Compound, Space group, Case, Method, Remark, Result
diniobium carbide, #5, -, ML-DFT (r2SCAN), -, ħω_p 2.4 eV
Al2VSe4, #164, for T = 300 K, ML-r²SCAN+rVV10, -, κ_lat without phonon-isotope scattering 15 W/mK
W(Nb) alloy at 500 K, -, -, ML-DFT (r2SCAN), -, ΔG_seg at grain boundaries -0.4 eV
(10-10)-oriented Ca2GeO3 surface, #194, -, ML-DFT (r2SCAN), -, γ_surf 0.6 J m⁻²
K3Cu2ZnF9, #164, -, ML-DFT (r2SCAN), -, predicted band gap Eg 0.0 eV
Ba2Sr2In5Ni2Pt, #160, -, ML-DFT (r2SCAN), -, shear modulus G 18 GPa
AgBiMgTe3, P21/m, -, ML-r²SCAN+rVV10, -, formation energy -0.4 eV atom⁻¹
"amorphous Te-S-Ge-Ca (32 at.% S, 28 at.% Ge and 6 at.% Ca, balance Te)", -, -, ML-r²SCAN+rVV10, a learned potential made the glass, formation energy -0.2 eV atom⁻¹